Within ML-r2SCAN+rVV10 with HSE06 band edges, the hexagonal BeO(11-20)/cubic GaAs(110) interface, fit 2 is found to have a valence offset (film less substrate) of -3.84 eV.
the hexagonal GaN(11-20)/cubic SrF2(110) interface, fit 2 was studied in ML-r2SCAN+rVV10 with HSE06 band edges, where its valence offset (film less substrate) equals 4.05 eV.
Fd-3m ZnAl2O4(111) on Ia-3 AgSbF6(110) was studied in ML-r2SCAN+rVV10 with HSE06 band edges, where its valence offset (film less substrate) equals 0.63 eV.
Within ML-r2SCAN+rVV10 with HSE06 band edges, F-43m InSb(110) on P4/nmm NdSF(001) (remark: 4f levels left out) is found to have a valence offset (film less substrate) of 2.09 eV.
the orthorhombic Mg2SiO4(100)/orthorhombic CdP2(100) interface was studied in ML-r2SCAN+rVV10 with HSE06 band edges, where its valence offset (film less substrate) equals -2.72 eV.
Within ML-r2SCAN+rVV10 with HSE06 band edges, Pm-3m RbGeI3(100) on F-43m ZnSe(110) is found to have a valence offset (film less substrate) of 1.33 eV.
Within ML-r2SCAN+rVV10 with HSE06 band edges, I41/amd ThSiO4(110) on P63/mmc K3P(10-10) is found to have a valence offset (film less substrate) of -4.86 eV.
the rhombohedral Ba3W2O9(11-20)/tetragonal CuInSe2(101) interface was studied in ML-r2SCAN+rVV10 with HSE06 band edges, where its valence offset (film less substrate) equals -1.92 eV.
Within ML-r2SCAN+rVV10 with HSE06 band edges, the cubic KBr(100)/trigonal BaMg2P2(0001) interface, fit 2 is found to have a valence offset (film less substrate) of -3.13 eV.
Within ML-r2SCAN+rVV10 with HSE06 band edges, the NaCl-type NaI(110)/cubic GeTe(100) interface is found to have a valence offset (film less substrate) of -2.22 eV.
the rhombohedral CuRhO2(01-12)/monoclinic BiVO4(110) interface was studied in ML-r2SCAN+rVV10 with HSE06 band edges, where its valence offset (film less substrate) equals 1.29 eV.
Within ML-r2SCAN+rVV10 with HSE06 band edges, Fm-3m TbN(100) on Fm-3m CaF2(110) (remark: 4f levels left out) is found to have a valence offset (film less substrate) of 5.74 eV.
the cubic CdS(110)/cubic CdTe(111)A interface, fit 2 was studied in ML-r2SCAN+rVV10 with HSE06 band edges, where its valence offset (film less substrate) equals -0.98 eV.
Within ML-r2SCAN+rVV10 with HSE06 band edges, the tetragonal ThOTe(001)/PuBr3-type DyCl3(010) interface (remark: 4f levels left out) is found to have a valence offset (film less substrate) of 3.08 eV.
R-3m Ba2NF(10-14) on P4/nmm Ba2OTe(001) was studied in ML-r2SCAN+rVV10 with HSE06 band edges, where its valence offset (film less substrate) equals 0.90 eV.
Within ML-r2SCAN+rVV10 with HSE06 band edges, the rhombohedral BaSnF6(10-10)/tetragonal BaTe3(100) interface is found to have a valence offset (film less substrate) of -5.80 eV.